{"compound": "amorphous Ba50Ta50 oxynitride with 26% N", "method": "ML-r²SCAN", "remark": "a learned potential made the glass", "dielectric constant κ (static)": 14.6}
{"compound": "glassy 66SiO₂–34TiO₂ (mol%)", "method": "ML-r²SCAN", "remark": "a learned potential made the glass", "dielectric constant κ (static)": 6.64}
{"compound": "glassy La₀.₆₇Zr₀.₁₄Ba₀.₁₅Si₀.₀₄O₀.₁₈₂N₀.₈₈₉", "method": "ML-r²SCAN", "remark": "a learned potential made the glass", "dielectric constant κ (static)": 26.0}
{"compound": "glassy 73.9Al₂O₃–26.1MgO (mol%)", "method": "ML-r²SCAN", "remark": "a learned potential made the glass", "dielectric constant κ (static)": 8.6}
{"compound": "glassy 28.2Ta₂O₅–47.4SiO₂–24.4BaO (mol%)", "method": "ML-r²SCAN", "remark": "a learned potential made the glass", "dielectric constant κ (static)": 11.2}
{"compound": "amorphous Al66Ti25N9 oxide", "method": "ML-r²SCAN", "remark": "a learned potential made the glass", "dielectric constant κ (static)": 12.9}
{"compound": "amorphous Cu54Si46 oxide", "method": "ML-r²SCAN", "remark": "a learned potential made the glass", "dielectric constant κ (static)": 7.15}
{"compound": "glassy Ge₄₃Si₂₇Se₃₀", "method": "ML-r²SCAN", "remark": "a learned potential made the glass", "dielectric constant κ (static)": 15.8}
{"compound": "amorphous Ge66Hf34 oxynitride with 46% N", "method": "ML-r²SCAN", "remark": "a learned potential made the glass", "dielectric constant κ (static)": 14.2}
{"compound": "amorphous Si48Ba41Hf11 oxide", "method": "ML-r²SCAN", "remark": "a learned potential made the glass", "dielectric constant κ (static)": 10.5}
{"compound": "glassy 67.4ZnO–11.4In₂O₃–18.3SnO₂–2.9Ga₂O₃ (mol%)", "method": "ML-r²SCAN", "remark": "a learned potential made the glass", "dielectric constant κ (static)": 14.3}
{"compound": "glassy Si₀.₄₉Y₀.₃Al₀.₂₁O₁.₄₀₃N₀.₂₂₈", "method": "ML-r²SCAN", "remark": "a learned potential made the glass", "dielectric constant κ (static)": 9.7}
{"compound": "glassy 74.2TiO₂–25.8Nb₂O₅ (mol%)", "method": "ML-r²SCAN", "remark": "a learned potential made the glass", "dielectric constant κ (static)": 28.7}
{"compound": "glassy 42.7La₂O₃–18.5Y₂O₃–30.6HfO₂–8.1BaO (mol%)", "method": "ML-r²SCAN", "remark": "a learned potential made the glass", "dielectric constant κ (static)": 22.6}
{"compound": "glassy 87.6SnO₂–6.7Al₂O₃–5.6La₂O₃ (mol%)", "method": "ML-r²SCAN", "remark": "a learned potential made the glass", "dielectric constant κ (static)": 14.9}
{"compound": "amorphous Ge48Sb8S29Te15", "method": "ML-r²SCAN", "remark": "a learned potential made the glass", "dielectric constant κ (static)": 24.4}